Predictions of a model fitted to DFT for real and hypothetical materials (not first-principles results)

compound	theory	remark	result
InP/In0.8125Al0.1875As heterojunction, coherently strained to (001)-oriented GaSb	ML-HSE06+SOC	this method failed a lab check	VBO (InP relative to In0.8125Al0.1875As) -0.20 eV
AlAs/In0.375Al0.625As0.9375Sb0.0625 heterojunction, coherently strained to (001)-oriented In0.75Al0.25P	ML-HSE06+SOC	this method failed a lab check	VBO (AlAs relative to In0.375Al0.625As0.9375Sb0.0625) -0.33 eV
In0.5Al0.125Ga0.375As/InP heterojunction, coherently strained to (001)-oriented In0.1875Ga0.8125As	ML-HSE06+SOC	this method failed a lab check	VBO (In0.5Al0.125Ga0.375As relative to InP) 0.39 eV
Zn0.6875Cd0.3125Se/Zn0.8125Cd0.1875Se heterojunction, coherently strained to (110)-oriented Hg0.0625Mg0.9375S	ML-HSE06+SOC	this method failed a lab check	VBO (Zn0.6875Cd0.3125Se relative to Zn0.8125Cd0.1875Se) 0.06 eV